Surrogate-model predictions

monoclinic zirconia (No. 14), Ge-Co pair (Ge_Zr–Coᵢ); estimated HSE06 hybrid DFT (remark: shallow levels aren't counted); transition level above valence band (+2/+1) 2.67 eV
baddeleyite-type hafnium oxide, Lu-N pair (Lu_Hf–Nᵢ); surrogate HSE06 hybrid DFT; binding energy (positive if they attract) (Lu_Hf(-1) + N_i(-1) → Lu_Hf–N_i(-2)) -0.07 eV
cubic diamond (carbon), Ag-Sn pair (Ag_C–Sn_C); estimated HSE06 hybrid DFT; binding energy (positive if they attract) (Ag_C(-2) + Sn_C(0) → Ag_C–Sn_C(-2)) 1.4 eV
alpha-quartz silica, Hf-P pair (Hf_Si–P_O); ML-predicted HSE06 hybrid DFT (remark: shallow levels aren't counted); transition level above valence band (+4/+3) 0.49 eV
ZB indium phosphide, B-P pair (B_In–P_In); ML-HSE06 hybrid DFT; binding energy (positive if they attract) (B_In(0) + P_In(+1) → B_In–P_In(+1)) 0.12 eV
wurtzite beryllium oxide (No. 186), C-Ga pair (C_Be–Ga_Be); surrogate HSE06 hybrid DFT; binding energy (positive if they attract) (Fermi level at the conduction band's bottom) -0.3 eV
corundum (alumina), Cl-Li pair (Cl_O–Li_Al); ML-HSE06 hybrid DFT; binding energy (positive if they attract) (between neutral defects) 8.57 eV
silicon-I, Cu in an interstitial position paired with vanadium in an interstitial position; estimated HSE06 hybrid DFT (remark: shallow levels aren't counted); transition level above valence band (+2/+1) 0.48 eV
β-Ga2O3 (C2/m), Nb on Ga's site next to interstitial F; surrogate HSE06 hybrid DFT (remark: shallow levels aren't counted); transition level above valence band (+1/0) 3.22 eV
2H-WSe2 (P63/mmc), Si on W's site next to Te on Se's site; ML-HSE06 hybrid DFT (remark: shallow levels aren't counted); transition level above valence band (-1/-2) 0.79 eV
zinc-blende ZnSe (No. 216), Cl-Ge pair (Cl_Se–Ge_Zn); surrogate HSE06 hybrid DFT (remark: shallow levels aren't counted); transition level above valence band (+3/+1) 0.61 eV
wurtzite gallium nitride, Sc-Zr pair (Sc_Ga–Zr_Ga); ML-estimated HSE06 hybrid DFT; binding energy (positive if they attract) (Fermi level at the valence band's top) 0.09 eV
β-silicon carbide, Sn-Zn pair (Sn_Si–Zn_Si); surrogate HSE06 hybrid DFT; binding energy (positive if they attract) (Sn_Si(0) + Zn_Si(0) → Sn_Si–Zn_Si(0)) 0 eV
bixbyite yttrium oxide, S-Si pair (S_O–Si_Y); ML-predicted HSE06 hybrid DFT; binding energy (positive if they attract) (S_O(-1) + Si_Y(-2) → S_O–Si_Y(-3)) 1.2 eV
2H-tungsten disulfide (No. 194), Be-vacancy pair (Be_W–V_S); estimated HSE06 hybrid DFT; binding energy (positive if they attract) (between neutral defects) 1.5 eV
tetragonal strontium titanate (No. 140), Sn-H pair (Sn_Sr–Hᵢ); estimated HSE06 hybrid DFT; binding energy (positive if they attract) (Sn_Sr(0) + H_i(+1) → Sn_Sr–H_i(+1)) 0.36 eV